Compound & Space group & Case & Theory & Result \\
\hline
Pd$_{2}$Te$_{3}$ & R-3c & - & ML-DFT (r2SCAN) & shear modulus 19.1 GPa \\
Mn & I-43m & dilute Zn impurity & ML-DFT (r2SCAN) & heat of solution from its element -0.31 eV \\
Al$_{2}$CdAs$_{2}$S$_{11}$ & I-4m2 & - & ML-r2SCAN and r2SCAN+rVV10 & static dielectric constant 6.8 \\
In$_{2}$SnTe$_{4}$Se$_{6}$ & P1 & - & ML-DD-r2SCANH with spin-orbit coupling & estimated band gap 0.86 eV \\
AuAl$_{31}$Sb$_{31}$I & R3m & - & ML-r2SCANh & formation energy -0.25 eV/atom \\
MgS(100)/Cu$_{2}$ZnGeTe$_{4}$(001) heterojunction & - & - & ML-r2SCAN+rVV10 with HSE06 band edges & valence offset (film less substrate) -1.68 eV \\
Ag$_{2}$Ni$_{3}$F$_{8}$ & C2/m & - & ML-r2SCAN+U & bulk modulus 65 GPa \\
NiV2(PO4)3 & P-1 & - & ML-r2SCAN+U & hole mass 11.4 m_e \\